Estimated by a model fitted to DFT

BN (P63/mmc), Re migration by the interstitial mechanism, hexagonal, charge +1 by ML-predicted r2SCAN => rate-limiting migration barrier 0.55 eV
HfZrO4 (Pc), Ta_int in charge state +2, ordered ferroelectric by estimated HSE06 => activation energy for migration 2.3 eV
BeO, vacancy-mediated Zr_Be (V_Be partner) [-2], wurtzite by ML-estimated r2SCAN => migration energy 2.53 eV
ZnSe (F-43m), vacancy-mediated sulfur diffusion, zinc-blende, on Se's site, paired with a vacancy of Se, charge -2 by surrogate r2SCAN => hopping barrier for long-range diffusion 2.55 eV
LiTaO3, vacancy-assisted As on O sites (with V_O) in the +1 charge state, rhombohedral by ML-r2SCAN => activation energy for migration 2.47 eV
InGaAs2, Mn_i [+1], ordered zinc-blende by ML-r2SCAN => diffusion barrier 0.5 eV
GaP, Ru_int in charge state +2, zinc-blende by ML-r2SCAN => diffusion barrier 1.38 eV
SiC (F-43m), Co_C + V_C complex with charge -1, 3C by ML-estimated r2SCAN => diffusion barrier 4.67 eV
zinc-blende CdTe, Hf in interstitial configuration carrying total charge +1 by ML-estimated HSE06 => diffusion barrier 1.36 eV
WSe2, Sb interstitial carrying total charge +1, bulk 2H by ML-r2SCAN => migration barrier 1.06 eV
InP, mobile interstitial W in the +4 charge state, zinc-blende by ML-estimated HSE06 => migration energy 1.84 eV
germanium, interstitial Si atom carrying total charge +2 by ML-predicted r2SCAN => kinetic barrier to long-range diffusion 1.1 eV
rutile TiO2, interstitially diffusing F, q = -1 by ML-estimated HSE06 => migration barrier 0.44 eV
rhombohedral YOF, C interstitial, q = 0 by surrogate HSE06 => kinetic barrier to long-range diffusion 1.64 eV
La2O3, Bi_i^+5, hexagonal by ML-r2SCAN => hopping barrier for long-range diffusion 1.67 eV
Si2N2O, Ta interstitial carrying total charge 0, orthorhombic by ML-estimated r2SCAN => long-range migration barrier 0.94 eV